Rough figures, taken from calculations and perturbed at random.

For titanium substituting for aluminum neighboring carbon substituting for nitrogen (Ti$_{\mathrm{Al}}$–C$_{\mathrm{N}}$) in wurtzite AlN (remark: at or just beyond a band edge in HSE06), the approximate DFT-HSE06 (1-/2-) CTL above the VBM is 5.80 eV.
For nitrogen substituting for oxygen neighboring calcium substituting for lanthanum (N$_{\mathrm{O}}$–Ca$_{\mathrm{La}}$) in rhombohedral LaAlO$_3$, we find the approximate DFT-HSE06 E$_{bind}$ (Ca$_{\mathrm{La}}^{0}$ + N$_{\mathrm{O}}^{4+}$ ⇌ (Ca$_{\mathrm{La}}$–N$_{\mathrm{O}}$)$^{4+}$, energy released on pairing) to be 2.32 eV.
In this work, the (0/1-) CTL above the VBM for interstitial carbon (C$_{\mathrm{i}}$) in diamond (C) at the approximate DFT-r2SCAN level is about 3.29 eV.
Note on Sn_Ge or Sn_Si at the Ge/Si$_{0.25}$Ge$_{0.75}$(001) heterointerface (areal density 1.59 × 10¹⁴ cm⁻²) (remark: the alloy is an ordered stand-in): energy to transfer the dopant from the Si$_{0.25}$Ge$_{0.75}$ interior to the interface with approximate DFT-r2SCAN is about 0.0 eV.
For the conduction band step from Si$_{0.09375}$Ge$_{0.90625}$ to MgS of Si0.09375Ge0.90625/MgS on Ge(110) (remark: this method failed a lab check: barrier for electrons), approximate HSE06 + spin-orbit coupling yields about 0.7 eV.
